Estimated by a model fitted to DFT

ML-r2SCAN+rVV10 run on spinel MgSc₂S₄(110) covered by D03 LaMg₃(110) (remark: this method failed a lab check: work of separation) finished: work of separation = 1.3 J/m2
ML-r2SCAN+rVV10 run on orthorhombic CaBr₂(110) covered by bcc Mo(110) (remark: this method failed a lab check: work of separation) finished: work of separation = 0.6 J/m2